## TlBiSi2O6 (P-1)
ML-HSE results
predicted band-gap energy: 4.20 eV

## monoclinic Rb6HF3Cl2 (C2/m, No. 12)
ML-r2SCAN+rVV10 results
electron effective mass: 0.84 m0

## GdB6 on AlAs(001)
ML-r²SCAN results
interface energy E_int: 0.90 J/m^2

## tetragonal Cs3MgAl3In2Te8Se2 (I4/mcm, No. 140), Cs-on-Al antisite
ML-r2SCAN with HSE06 band edges results
remark: further charges may be stable
E(1+/0) - E_VBM: 0.55 eV

## a-N53Si47 (2.725 g/cm3)
ML-r²SCAN results
remark: a learned potential made the glass
DC dielectric constant: 8.8

## tetragonal PrRu4Sb4 (310) (P4_2/n, No. 86)
ML-r²SCAN results
workfunction: 4.34 eV

## hexagonal Ca6Be3B2O12 (P6_1, No. 169)
ML-r²SCAN results
formation enthalpy: -3.10 eV/atom

## HfMg3Nb16Mo12 (P4/mmm)
ML-r²SCAN results
compression modulus: 166 GPa

## monoclinic MgAg2Zn2Ga2 (C2/m, No. 12)
ML-r²SCAN results
predicted band-gap energy: 0.00 eV

## a-Y11Si15B16H58 (at.%, 1.552 g/cm3)
ML-r²SCAN results
remark: a learned potential made the glass
DC dielectric constant: 8.2

## hexagonal Mg4VO5 (30-31) (P6_3/mmc, No. 194), from the bulk band edges
ML-r2SCAN+U results
VBM depth below vacuum: 2.96 eV

## Pb3Ca on amorphous HfO2
ML-r²SCAN results
remark: a learned potential made the glass; this method failed a lab check
effective workfunction Φ_eff: 3.44 eV

## I4/mcm TiSb2(101) on I-42m Cu2CdGeSe4(103)
ML-r2SCAN+rVV10 results
remark: this method failed a lab check
ideal work of separation: 1.05 J/m^2

## cubic Ra2Pa2O7 (Fd-3m, No. 227)
ML-HSE results
high-frequency dielectric constant: 3.90

## diamond(110)–potassium interface
ML-r2SCAN with HSE06 band edges results
remark: this method failed a lab check
n-type Schottky barrier: 3.63 eV

## hafnium(10-10)/zinc phosphide (100)
ML-r2SCAN+rVV10 with HSE06 band edges results
remark: this method failed a lab check
n-type Schottky barrier: 0.73 eV

## orthorhombic Y2MoWI2O8 (Pnma, No. 62)
ML-r²SCAN results
electron effective mass: 2.59 m0

## MgBe2S3 (Fdd2)
ML-r2SCANh results
remark: without LO-TO splitting
top zone-centre optical mode: 587 cm^-1

## a-Nb2O5–SrO–GeO2 (70.9 mol% Nb2O5, 15.4 mol% SrO, 13.7 mol% GeO2)
ML-r²SCAN results
remark: a learned potential made the glass
DC dielectric constant: 20.8

## KTaH2Cl8 (P-1)
ML-HSE results
predicted band-gap energy: 3.99 eV

## cubic BaMg3Ir (111) (Pm-3m, No. 221)
ML-r²SCAN results
workfunction: 2.89 eV

## trigonal LaCuZrN2 (11-20) (P3m1, No. 156), from the bulk band edges
ML-HSE results
VBM depth below vacuum: 3.06 eV

## 1L-PtS2 contacted by niobium diselenide
ML-r2SCAN+rVV10 results
unrelaxed work of adhesion: 0.31 J/m^2

## monoclinic C6H16BrCo (P2_1, No. 4)
ML-r2SCAN+rVV10 results
electron effective mass: 13.8 m0